Predictions of a model fitted to DFT for possibly hypothetical materials

| compound | space group | functional | result |
|---|---|---|---|
| SrYAgSe3 | Cmcm | ML-r2SCANh | electronic permittivity 6.32 |
| BaNaAlO3 | R3c | ML-HSE06 | electronic permittivity 2.92 |
| ZnInSi3SnN7 | Pnnm | ML-HSE06 | electronic permittivity 4.74 |
| LiInSeS | R3m | ML-r2SCAN | electronic permittivity by r2SCAN 6.27 |
| NbZnGa2F12 | P-4 | ML-HSE06 | electronic permittivity 2.21 |
| Sr2InTaS6 | P2_1/c | ML-HSE06 | electronic permittivity 7.81 |
| Mg3In8Ni9O24 | C2/m | ML-HSE06 | electronic permittivity 4.15 |
| Co2FeO4 (iron cobaltite) | Imma | ML-r2SCAN | electronic permittivity by r2SCAN 6.80 |
| RaMg4Ge11As2P18 | P-1 | ML-HSE06 | electronic permittivity 9.9 |
| LiMg3Ag2Sb3 | F-43m | ML-r2SCAN | electronic permittivity 14.7 |
| Ag2HfO3 | C2/c | ML-HSE06 | electronic permittivity 4.66 |
| SbInO4 | P1 | ML-HSE06 | electronic permittivity 4.00 |